Estimates from a network trained on simulations:

| crystal | symmetry | theory | absorptive part ε2 of the interband dielectric function averaged from 800 to 2500 nm |
|---|---|---|---|
| Al3Gd9Pd15U | C2/m, no. 12 | ML-r2SCAN meta-GGA | 40.5 |
| BiSnTi | P4/nmm, no. 129 | ML-r2SCAN meta-GGA | 22.8 |
| Mn2CuAu9 | P4/mmm | ML-r2SCAN meta-GGA | 32.5 |
| CaRh2Ta2 | P4/nmm | ML-r2SCAN meta-GGA | 33.3 |
| BaPd9Sr2Tl6Zr | C2/m, no. 12 | ML-r2SCAN meta-GGA | 37.1 |
| Ga3Nb12Pt | Pmmm, no. 47 | ML-r2SCAN meta-GGA | 62.9 |
| Y2In3Ga4 | P-1 | ML-r2SCAN meta-GGA | 57.4 |
| InPd5Ta2 | I4/mmm, no. 139 | ML-r2SCAN meta-GGA | 36.9 |
| Mg6Pd5Sn | Immm, no. 71 | ML-r2SCAN meta-GGA | 37.1 |
| Cu2Si3Zr2 | Cmcm, no. 63 | ML-r2SCAN meta-GGA | 39.0 |
| IrZn4 | I4/m, no. 87 | ML-r2SCAN meta-GGA | 26.0 |
| Pd2Y7Zn | P4/mbm, no. 127 | ML-r2SCAN meta-GGA | 37.2 |
| NOTi6Zn2 | Fm-3m, no. 225 | ML-r2SCAN meta-GGA | 27.9 |
| Ir7Nb | Fm-3m, no. 225 | ML-r2SCAN meta-GGA | 64.2 |
| Ir2YZn2 | I4/mmm, no. 139 | ML-r2SCAN meta-GGA | 31.8 |
| Ba2Ti3SiSb4 | P-3 | ML-r2SCAN+rVV10 | 14.7 |
| Mg7Sb | Fm-3m | ML-r2SCAN meta-GGA | 52.8 |
| Fe4Pt4Rh | I4/mmm, no. 139 | ML-r2SCAN meta-GGA | 40.8 |
| ScSr2Zn2 | P4/mbm, no. 127 | ML-r2SCAN meta-GGA | 37.2 |
| Sc2Rh3Zn | R-3m | ML-r2SCAN meta-GGA | 42.7 |
| Ga3Mn2Pt3Ru4 | P4/mmm, no. 123 | ML-r2SCAN meta-GGA | 44.7 |
| AlLuPd | P-62m, no. 189 | ML-r2SCAN meta-GGA | 34.4 |
| In2NiPt2Zn | Ibam, no. 72 | ML-r2SCAN meta-GGA | 50.1 |
| InN4SrZr2 | Cmcm, no. 63 | ML-r2SCAN meta-GGA | 3.6 |